{"formula": "AuCrGeTe5", "sg": "Pm", "xc": "ML-r²SCAN", "−Re(ε)/Im(ε) at a wavelength of 633 nm": 0.0}
{"formula": "Hf3CuC2", "sg": "P6_3/mmc", "xc": "ML-r²SCAN", "elastic constant C11 [GPa]": 345}
{"formula": "Ba3RuN3", "sg": "P6_3/m", "xc": "ML-r²SCAN", "bulk modulus [GPa]": 47}
{"formula": "CoAl(110) in contact with wurtzite-type ZnO(11−20)", "xc": "ML-r²SCAN+rVV10", "remark": "this method failed a lab check", "contact angle [degrees]": 110}
{"formula": "MnCrSc2", "sg": "I4/m", "xc": "ML-r²SCAN", "reflectance (λ = 633 nm) [%]": 47}
{"formula": "InS", "sg": "P-6m2", "xc": "ML-r²SCAN+rVV10", "hole effective mass along the c axis [m_e]": 0.15}
{"formula": "CaGe5I12", "sg": "C2/m", "xc": "ML-r²SCAN+rVV10", "energy separation between the two highest valence bands [eV]": 0.05}
{"formula": "InCo10Cu5Tc9", "sg": "R-3m", "xc": "ML-r²SCAN", "worst-axis resistivity scaling figure of merit ρ_0 × λ [×10⁻¹⁶ Ω m²]": 29}
{"formula": "SrTe (211) surface", "sg": "Pm-3m", "xc": "ML-r²SCAN", "mean in-plane tensile surface stress [N/m]": 0.7}
{"formula": "YPO4", "sg": "I4_1/amd", "case": "arsenic atom occupying an oxygen lattice site", "xc": "ML-HSE06", "remark": "further charges may be stable", "charge-state transition level (+/0) under the CBM [eV]": 5.0}
{"formula": "Ca4RhAg", "sg": "P4/mmm", "xc": "ML-r²SCAN", "perceptual lightness L*": 84}
{"formula": "HfV2AuC", "sg": "P4/mmm", "xc": "ML-r²SCAN", "real dielectric function ε_1(633 nm)": 9}